Estimated by a model fitted to DFT

* α-Al2O3, S incorporated on the O sublattice paired with Cd incorporated on the Al sublattice: ML-estimated HSE06 (remark: shallow levels aren't counted) (+5/+3) thermodynamic transition level above the valence band edge 0.23 eV
* 4H-SiC, Ni interstitial defect paired with O incorporated on the C sublattice: ML-HSE06 (remark: shallow levels aren't counted) (0/−1) thermodynamic transition level above the valence band edge 2.93 eV
* monoclinic ZrO2 (space group P21/c), Cu on Zr's site next to Mn on Zr's site: ML-HSE06 pair binding energy (Cu(Zr)^{-2} + Mn(Zr)^{0} -> (Cu(Zr)–Mn(Zr))^{-2}, energy cost of separating the pair) 0.52 eV
* Si, diffusion of interstitial Re, q=+2: ML-predicted r2SCAN migration barrier 1.45 eV
* baddeleyite-type HfO2, Se incorporated on the O sublattice paired with Nb incorporated on the Hf sublattice: estimated HSE06 pair binding energy (Nb(Hf)^{+1} + Se(O)^{+4} -> (Nb(Hf)–Se(O))^{+5}, energy cost of separating the pair) -0.62 eV
* hexagonal La2O3 (space group P-3m1), O vacancy paired with As incorporated on the O sublattice: ML-estimated HSE06 pair binding energy (neutral pair from neutral constituents, energy cost of separating the pair) 2.2 eV
* BN (space group F-43m), Ga on B's site next to S on N's site: ML-HSE06 pair binding energy (Ga(B)^{-1} + S(N)^{+1} + e⁻ -> (Ga(B)–S(N))^{-1}, energy cost of separating the pair) 1.3 eV
* rutile TiO2 (space group P4_2/mnm), diffusion of interstitial Bi, q=+1: surrogate r2SCAN migration barrier 1.32 eV